formula  space group  theory  orientation-averaged linear expansion coefficient α(300 K) [ppm/°C]
Li6Ca2Ti18Zn4O45  Pc, no. 7  ML-r²SCAN  8.3